Formula  Space group  Functional  Static dielectric constant ε0
orthorhombic Y2TiS5  Pnma  ML-r2SCAN  20.8